Surrogate-model predictions

tantalum monoboride (010)/YGe(010) interface
functional: ML-r2SCAN+rVV10
work of separation W_sep: 3.46 J/m^2

KHoS₂(10-14)/barium orthostannate (001) interface
functional: ML-r2SCAN+rVV10
work of separation W_sep: 1.08 J/m^2

Ba₂BiSbO₆(0001)/copper aluminum disulfide (101) interface
functional: ML-r2SCAN+rVV10
work of separation W_sep: 0.56 J/m^2

P42/mnm Ti2N(110) on Fm-3m KBr(100)
functional: ML-r2SCAN+rVV10
remark: this method failed a lab check: work of separation
work of separation W_sep: 0.6 J/m^2

R-3m As(0001) on Pm-3m Ti3AlC(111)
functional: ML-r2SCAN+rVV10
work of separation W_sep: 2.43 J/m^2

FeCo(110)/LaCuO₃(01-12) interface
functional: ML-r2SCAN+rVV10
work of separation W_sep: 4.18 J/m^2

molybdenum disilicide (101)/copper(II) sulfide (0001) interface
functional: ML-r2SCAN+rVV10
work of separation W_sep: 1.94 J/m^2

TaIr₃(100)/Mo₃B₂(100) interface
functional: ML-r2SCAN+rVV10
work of separation W_sep: 5.73 J/m^2